Rough figures, taken from calculations and perturbed at random.

For a system consisting of a defect pair of an O vacancy and a Ga-for-Zn substitution in wurtzite zinc monoxide (P6_3mc), the approximate DFT-HSE06 binding energy of the complex (neutral pair from neutral constituents, positive means attraction) is -0.43 eV.
Checked the approximate DFT-HSE06 metastable (1+/0) charge transition level below the CBM for a defect pair of an O self-interstitial and an O self-interstitial in A-type lanthanum sesquioxide and got about 4.83 eV.
At the approximate DFT-HSE06 level, the (1+/0) charge transition level above the VBM for a defect pair of a N-for-O substitution and a F-for-O substitution in tetragonal ZrSiO4 (zirconium(IV) silicate) (I4_1/amd) is about 2.56 eV.
If you need the E_mig for 3D diffusion for vacancy-mediated Pd diffusion on the Ni sublattice in fcc nickel, approximate DFT-r2SCAN gives 1.22 eV.
If approximate DFT-HSE06 is used for F as an interstitial at the interface of In0.5Al0.5As on In0.5Ga0.5As(001) (1.44×10¹⁴ per cm²), the resulting interface segregation energy with respect to a bulk-like site in In0.5Ga0.5As is -0.79 eV.
At the approximate DFT-r2SCAN level, the interfacial segregation energy (Ge bulk reference) for In in place of Ge or Si at the interface of Ge on Si(110) (1.59×10¹⁴ per cm²) is about 0.0 eV.
